{"formula": "monolayer phosphorene contacted by CoSi₂ (111)", "xc": "ML-r2SCAN+rVV10", "unrelaxed work of adhesion [J m-2]": 1.3}
{"formula": "NaLi₂Be₁₂P₉", "sg": "P-1, no. 2", "case": "neutral phosphorus-site vacancy (VP), phosphorus-rich environment", "xc": "ML-DFT-r2SCAN", "formation energy [eV]": 3.7}
{"formula": "Ni(111) on SnO2(100) (rutile structure)", "xc": "ML-r2SCAN+rVV10 with HSE06 band edges", "electron Schottky barrier [eV]": -0.1}
{"formula": "monolayer BiOBr contacted by Ir (110)", "xc": "ML-r2SCAN+rVV10 with HSE06 band edges", "remark": "this method failed a lab check", "electron Schottky barrier [eV]": -0.4}
{"formula": "IrSb₂", "sg": "P2₁/c, no. 14", "case": "nitrogen incorporated on the antimony sublattice (NSb), growth conditions giving the lowest defect formation energy", "xc": "ML-r2SCAN with HSE06 band edges", "remark": "further charges may be stable", "defect formation energy E^f for a mid-gap Fermi level [eV]": 4.4}
{"formula": "ordered BaZn₄.₅Cd₀.₅O₆", "sg": "P4₂/n, no. 86", "case": "cadmium-site vacancy (VCd), growth conditions giving the lowest defect formation energy", "xc": "ML-r2SCAN with HSE06 band edges", "remark": "further charges may be stable", "defect formation energy E^f for a mid-gap Fermi level [eV]": 2.6}
{"formula": "KSr₆In₂O₆", "sg": "I4/mmm, no. 139", "xc": "ML-DFT-r2SCAN", "estimated band gap [eV]": 0.0}
{"formula": "amorphous Ti39Al34Mo20Si7 oxide", "xc": "ML-DFT-r2SCAN", "remark": "a learned potential made the glass", "DC dielectric constant": 15}
{"formula": "Co₂Sn₃S₃(10-11) slab", "sg": "R-3, no. 148", "xc": "an ML model of the study of adsorption in HSE06+D4 (starting from r2SCAN+rVV10's structures)", "H adsorption energy (HSE06+D4) [eV]": -0.4}
{"formula": "AlY3N6", "sg": "P63/mcm", "case": "(11-24) surface", "xc": "ML-DFT-r2SCAN", "vacuum work function [eV]": 3.1}
{"formula": "V (110) on top of orthorhombic perovskite-structured SrHfO₃ (001)", "xc": "ML-r2SCAN+rVV10 with HSE06 band edges", "electron Schottky barrier [eV]": 1.1}
{"formula": "CrZr on amorphous ZrO2", "xc": "ML-DFT-r2SCAN", "remark": "a learned potential made the glass", "unrelaxed W_sep [J m-2]": 3.9}
{"formula": "Ni₄Ga₆O₁₃", "sg": "Iba2, no. 45", "xc": "ML-HSE06 with spin-orbit coupling where it matters, over all directions", "average electron effective mass [m_0]": 0.3}
{"formula": "CuTi2O2(PO4)2", "sg": "P21/c", "xc": "ML-DFT-r2SCAN", "remark": "without LO-TO splitting", "highest Γ-point phonon frequency [cm^-1]": 1156}
{"formula": "W (110) on top of ZrO₂ (110) (polar orthorhombic hafnia type)", "xc": "ML-r2SCAN+rVV10 with HSE06 band edges", "electron Schottky barrier [eV]": 1.7}
{"formula": "ScAg2Ge2", "sg": "I4/mmm", "xc": "ML-DFT-r2SCAN", "remark": "without LO-TO splitting", "highest Γ-point phonon frequency [cm^-1]": 287}